Neural-network predictions for known or invented materials (not first-principles results).

ML-r2SCAN run on crystalline SrHfN2/hafnium silicate interface (remark: a learned potential made the glass) finished: unrelaxed work of separation = 1.91 J/m²
ML-r2SCAN run on TiWMgBe (F-43m) finished: energy of formation = 0.19 eV/atom
ML-r²SCAN+rVV10 with HSE06 band edges run on P42/mnm NiF2(110) on Pa-3 PtAs2(110) finished: valence offset (film less substrate) = -2.80 eV
ML-r²SCAN+rVV10 run on Cd4SnP4 (P63/mmc) finished: bulk modulus = 63 GPa
ML-HSE06 run on orthorhombic Zn2GaVN4 (Pbca) finished: predicted band gap = 2.98 eV
ML-r²SCAN+rVV10 run on a-(Ga2O3)0.57(Ta2O5)0.31(In2O3)0.12 (remark: a learned potential made the glass) finished: Young's modulus = 100 GPa
ML-r2SCAN run on Ca2TaSn4Zn3 (P-4m2) finished: plasma frequency = 3.68 eV
ML-RPBE run on trigonal FeGaSn2(10-10) surface (P-3m1) finished: adsorption energy of CH3 by RPBE = 0.85 eV
ML-r²SCAN+rVV10 with HSE06 band edges run on Cu2GaBTe4 (I-4), Fe on Cu's site (remark: further charges may be stable) finished: transition level above valence band (0/-1) = 1.34 eV
ML-r²SCAN+rVV10 run on a-(ZrO2)0.41(TiO2)0.287(GeO2)0.277(Nb2O5)0.026 (remark: a learned potential made the glass) finished: density = 4.66 g/cm³
ML-HSE06 run on NaHSO4 (P21/c), interstitial Na (remark: further charges may be stable) finished: transition level above valence band (+1/0) = 6.34 eV
ML-r2SCAN run on Zr3Ga2 on 4H-SiC(000-1) finished: interface energy = 1.36 J/m²
ML-r2SCAN run on tetragonal ZrAlSi (I41/amd) finished: energy of formation = -0.60 eV/atom
ML-r²SCAN with HSE06's shift run on amorphous Si42Ti29Al23Ge6 oxide (remark: a learned potential made the glass; this method failed a lab check) finished: predicted Tauc gap = 4.54 eV
ML-r²SCAN+rVV10 with HSE06 band edges run on hexagonal lithium peroxide (11-20)/tetragonal InGaSb2(100) [zincblende (110)] junction, coincidence cell 2 finished: valence offset (film less substrate) = -2.54 eV
ML-r²SCAN+rVV10 run on trigonal Al2Si2O7 (P-31m) finished: bulk modulus = 194 GPa
ML-r²SCAN+rVV10 with HSE06 band edges run on Fm-3m ThGe(100) on P63mc AlN(10-10), fit 4 (remark: this method failed a lab check) finished: electron barrier = 2.64 eV
ML-r2SCAN run on silicon(110)/TaNi2 interface finished: interface energy = 0.04 J/m²
ML-RPBE run on Y2S (Pnnm), (101) surface finished: adsorption energy of S by RPBE = -3.64 eV
ML-r²SCAN+D3 run on a-Ga15Sb6Te36Se43 (at.%) (remark: a learned potential made the glass) finished: formation energy = -0.19 eV/atom
ML-r2SCAN run on tetragonal TiIn2Cu(114) surface (I4/mmm) finished: surface energy = 1.12 J/m2
ML-G0W0 with spin-orbit coupling run on cubic TlCu2TaO6 (Fm-3m) finished: predicted band gap = 1.60 eV
ML-RPBE run on monoclinic RbLi2(OH)3(011) surface (P21/m) finished: adsorption energy of CO by RPBE = -0.25 eV
ML-r²SCAN+U+rVV10 run on Sc2IrO6 (P321) finished: shear modulus = 68 GPa
ML-r²SCAN+rVV10 with HSE06 band edges run on cubic aluminum phosphide (100)/cubic lead sulfide (110) junction finished: valence offset (film less substrate) = -0.66 eV
ML-r²SCAN+rVV10 run on monoclinic ZnGaSnN3 (Cc) finished: energy of formation = -0.32 eV/atom
ML-HSE06 with spin–orbit coupling run on InxAl1−xN (x = 0.125)/In0.125Al0.375Ga0.5N (substrate: Al0.125Ga0.875N(0001)) (remark: this method failed a lab check) finished: electron barrier from the first layer into the second = -0.60 eV
an ML model of a learned potential run on a-Ge7Sb39Te16Se38 (at.%) finished: density = 5.37 g/cm³
ML-r²SCAN+rVV10 run on a-(HfO2)0.364(ZrO2)0.338(La2O3)0.156(Al2O3)0.143 (remark: a learned potential made the glass) finished: formation energy = -3.64 eV/atom
ML-r²SCAN+U run on monoclinic Mg2V3O8(110) surface (C2/m), from the bulk band edges finished: ionization energy = 5.82 eV
ML-r²SCAN+rVV10 with HSE06 band edges run on I-42d CdSiAs2(110) on Fm-3m PbTe(110) finished: valence offset (film less substrate) = 0.05 eV
ML-r²SCAN+rVV10 run on tin monoxide monolayer on an osmium(0001) electrode finished: unrelaxed work of separation = 1.99 J/m²